Estimates, from a fitted model

For each compound: ML-estimated linear thermal expansion coefficient [ppm/K]; ML-estimated Debye temperature θ_D [kelvin]; ML-estimated Knoop hardness [GPa]
Sm₂ZnO₄: 8.9 380 6.9
Mo₂S₃O₁₂: 23.2 280 2.90
BaMgSe₂: 14.9 230 2.02
Nb₁.₇Ni₁₁.₃: 11.1 430 4.57
Y₂Si₄N₆C₀.₉₉Mg₀.₀₁: 4.1 720 18.5
NaGdMo₂O₈: 13.1 330 3.88
K₂O₁₃S₄: 36.1 250 1.40
Sb₀.₈₅As₀.₁₅: 12.7 210 0.84
H₀.₄₆Co₀.₉Cu₀.₁O₂: 11.9 470 8.3
cesium ozonide (CsO₃): 39.8 150 1.10
Mo₀.₆₁Ni₀.₃₉: 8.5 450 9.8
NaSi₀.₇₄Ge₀.₂₆ (space group C2/c): 29.7 300 2.30
Sc₃SrB₂O₆F₅: 7.4 490 7.1
Ba5Hf2Ti2Al2O16: 8.8 490 12.8
Tl₃Cr₃Pt₂S₁₀: 13.5 200 1.87
AlTi₆SiN₄: 9.6 720 4.06
As0.25FeBi0.75S: 13.1 350 4.77
Al₂Si₂O₇: 3.8 810 12.7
LiZnCl3: 28.7 220 0.85
V2Sn2O7: 7.2 540 13.2
B2RhBr9: 29.2 130 1.22
CaY₂O₄: 11.3 490 7.1
BiCrTeS₆: 12.8 220 1.89
SrRuS₃: 13.2 290 4.38
VCd₂Ir₂O₉: 5.9 340 7.2
Yb₈In₃P₅: 15.0 230 3.54
Sr(HO)₂: 14.1 340 2.54
Pr₄Ir₃Rh: 9.6 170 3.16
H₅P (space group P6₃/mmc): 35.9 230 0.86
YCr₀.₉₃Mg₀.₀₇O₃: 8.7 600 13.6
LuTeBO₆: 6.0 450 7.2
Ba₂Sm₄AsHO₁₁: 11.0 360 6.0